These calculated values have been blurred a little, so none is exact.

This section concerns germanium incorporated on the lanthanum sublattice (Ge_{La}) in hexagonal La2O3 (P-3m1, no. 164), whose transition level above valence band (-1/-3) in approximate PBE0 is about 5.09 eV.
For Bi(0001) on GaAs(110) (remark: this method failed a lab check: work of separation), the work of separation at the approximate r2SCAN+rVV10 level of theory is about 0.03 J/m².
For the migration barrier (along [0 1 0]) for migration of the tantalum interstitial in F3Y (Pnma, no. 62, orthorhombic, +5 charge state) (remark: The lowest form's or the saddle's largest moves, in the smaller cell and then in HSE06, add up to over 0.8 Å, so HSE06's value is less sure), the approximate r2SCAN value is 1.56 eV.
The short answer is that the approximate r2SCAN (VASP, relaxed) segregation energy from the bulk for As for Si in the film (site 7, with 7 Ti, 2 Ge and 1 Si as neighbours) at a contact of amorphous Ti0.50(Si,Ge)0.50 on Si0.5Ge0.5, wide sample 3 is -1.17 eV.
For reference, the approximate HSE06 with spin–orbit coupling (Ansatz) segregation energy from the bulk for Sb substituting for Si in plane 4 (site 1, 4 Si neighbors) at the a-Pt0.50Si0.50/Si interface, sample 1 is about -0.82 eV.
Property: electron barrier from the lower sheet into the upper; system: the GaS/BiTeBr vdW heterojunction; approximate r2SCAN+rVV10 with HSE06 band edges value: 1.74 eV.
The predicted hole barrier for NiSi/InP(001) (remark: this method failed a lab check: a barrier's change between two contacts on one III–V crystal; this method failed a lab check: a barrier's change between two nitrides or other such compounds on Si or Ge), using approximate r2SCAN with HSE06 band edges, is about 1.1 eV.
For the partition energy (inside In0.5Ga0.5P less inside GaAs) for Ge substituting for Ga or In at the In0.5Ga0.5P/GaAs(001) interface (incorporated dose: 1.56x10^14 at/cm2), the approximate r2SCAN value is about 0.1 eV.
The short answer is that the approximate r2SCAN segregation energy (from the interior of Si) for As_Ge or As_Si at the Si0.5Ge0.5/Si(110) interface (incorporated dose: 0.6x10^14 at/cm2) (remark: the alloy is an ordered stand-in) is 0.0 eV.
In this work, the binding energy (positive if they attract) (Ca_Ga(0) + Mg_Ga(-1) → Ca_Ga–Mg_Ga(-1)) for Ca on Ga's site next to Mg on Ga's site in wurtzite GaN (P63mc) at the approximate HSE06 level is 0.6 eV.
For the top of the highest hop in which the guest moves of the manganese–vacancy pair moving on the copper sublattice in Cu (Fm-3m, no. 225, fcc), approximate r2SCAN yields about 0.7 eV.
For C substituting for Ge on the film side of the interface between Ge and amorphous Ni0.50Ge0.50 (sample 3, site 1, coordinated by 3 Ni and 2 Ge), the approximate r2SCAN (VASP, relaxed) shift of the electron barrier is about 0.0 eV.
The transition level above valence band (+2/0) obtained with approximate r2SCAN for the tantalum–hydrogen complex (Ta_{Hf}–H_{i}) in baddeleyite-type HfO2 is 2.61 eV.
Here the upper bound on the migration barrier (in all three dimensions) for migration of the aluminum interstitial in O2Si (P3221, no. 154, α-quartz, +3 charge state) is given by approximate r2SCAN as 1.7 eV.
